These calculated values have been blurred a little, so none is exact

[approximate HSE06] Al1 N1, Ca_Al defect: transition level above valence band (0/-1) = 0.9 eV